Surrogate-model predictions

| Formula | Space group | Case | Theory | Remark | Result |
|---|---|---|---|---|---|
| polar orthorhombic hafnium oxide | Pca2_1, no. 29 | complex formed by a vanadium interstitial and a strontium-for-hafnium substitution | ML-HSE | shallow levels aren't counted | trap level Et − Ev (3+/+) 0.64 eV |
| hafnon (HfSiO4) | - | Si_Hf-Ta_Si pair | ML-predicted HSE06 | shallow levels aren't counted | energy of the -1/-2 transition above the valence band top 6.04 eV |
| bixbyite Y2O3 | - | complex of one W atom in place of a host Y atom and the Fe_i defect at nearest-neighbour separation | estimated HSE06 | shallow levels aren't counted | ε(+4/+3) above the valence band maximum 1.8 eV |
| wurtzite GaN | P63mc | P on N's site next to interstitial Cu | ML-HSE06 | shallow levels aren't counted | thermodynamic charge transition level (+2/+1) from the valence band 0.66 eV |
| bulk 2H-WSe2 | - | first-neighbour pair formed by substitutional Zn on the W site and one H atom in an interstitial position | estimated HSE06 | shallow levels aren't counted | ε(0/-1) − E_V 0.22 eV |
| 4H-SiC | P63mc | Be on Si's site next to Cl on Si's site | ML-estimated HSE06 | shallow levels aren't counted | thermodynamic +2/+1 level above the valence band 0.05 eV |
| wurtzite AlN | P63mc | single Ca atom replacing Al paired with substitutional Na on the Al site at nearest-neighbour distance | estimated HSE06 | shallow levels aren't counted | E(-1/-2) − E_VBM 1.74 eV |
| h-BN | P63/mmc | one Cr atom in an interstitial position with a vacancy left by a missing B atom as its nearest neighbour | surrogate HSE06 | shallow levels aren't counted | location of ε(0/-1) above the valence band edge 2.45 eV |
| β-Ga2O3 | - | extra, interstitial K atom beside a F_i interstitial | ML-HSE06 | shallow levels aren't counted | transition level above valence band (+1/0) 0.9 eV |
| α-Al2O3 | R-3c | nearest-neighbor pair of In replacing an Al atom and Be in place of one Al atom | ML-predicted HSE06 | shallow levels aren't counted | transition level above valence band (0/-1) 1.22 eV |
| monoclinic ZrO2 | - | Fe atom occupying a Zr site next to Nb at a Zr site | estimated HSE06 | shallow levels aren't counted | transition level above valence band (+2/+1) 0.71 eV |
| hexagonal La2O3 | P-3m1 | nearest-neighbour configuration of the Na_La substitutional defect and Hf at a site normally held by La | ML-predicted HSE06 | shallow levels aren't counted | ε(-2/-3) above the valence band maximum 5.07 eV |
| ceria (cerium(IV) oxide) | Fm$\bar{3}$m | defect pair of C incorporated on the O sublattice and a vanadium interstitial defect | ML-predicted HSE06 | shallow levels aren't counted | transition level above valence band (0/-1) 2.96 eV |
| Hf0.5Zr0.5O2 in hafnia's polar orthorhombic form, with Hf and Zr in alternate (001) planes | - | K_Hf-Co_i complex | surrogate HSE06 | shallow levels aren't counted | ε(+2/+1) referenced to the valence band edge 1 eV |
| α-quartz SiO2 | - | N_O-Sc_Si pair | ML-predicted HSE06 | shallow levels aren't counted | 0/-1 level relative to the VBM 3.2 eV |
| bixbyite In2O3 | - | Be on In's site next to Ge on In's site | estimated HSE06 | shallow levels aren't counted | (+1/0) level measured from the valence band maximum 0.96 eV |
| rhombohedral LaAlO3 | R-3c | Se occupying one O site immediately neighbouring Ta at a site normally held by Al | ML-predicted HSE06 | shallow levels aren't counted | (+2/+1) level measured from the valence band maximum 4.34 eV |
| rutile SnO2 | P42/mnm | Cu_i defect immediately neighbouring La at a site normally held by Sn | estimated HSE06 | shallow levels aren't counted | location of ε(+1/0) above the valence band edge 1.97 eV |
| diamond cubic Si | - | Se_Si-Zr_Si pair | ML-estimated HSE06 | shallow levels aren't counted | location of ε(+1/0) above the valence band edge 0.74 eV |
| InGaZnO4 | P2/m | one Ti atom in place of a host Ga atom paired with a single Re atom replacing Ga at nearest-neighbour distance, an ordered alloy | ML-estimated HSE06 | shallow levels aren't counted | +3/+2 level relative to the VBM 2 eV |
| SiGe, ordered as zinc blende (the real alloy is random) | - | Ag replacing a Ge atom paired with Ga in place of one Si atom | surrogate HSE06 | shallow levels aren't counted | ε(0/-1) referenced to the valence band edge 0.37 eV |
| germanium | - | complex formed by the Li interstitial and substitutional vanadium | estimated DFT-HSE06 | shallow levels aren't counted | charge-state transition level (2+/0) referenced to the VBM 0.07 eV |